# A fitted model's guesses for known or invented materials

At the ML-r2SCAN with HSE06 band edges level, a TaB/Si(001) Schottky contact, with segregated B (remark: this method failed a lab check) shows an electron barrier height of 0.49 eV.

At the ML-r2SCAN with HSE06 band edges level, an AuIn2/β-Ga2O3(010) Schottky contact (remark: this method failed a lab check) shows an electron barrier height of 0.81 eV.

According to ML-r2SCAN with HSE06 band edges, Fe5Si3 on ZnO(0001) (remark: this method failed a lab check) has an electron barrier height of -0.49 eV.

At the ML-r2SCAN with HSE06 band edges level, Ti4P3 on AlGaN2(0001) (remark: this method failed a lab check) shows an electron barrier height of 1.06 eV.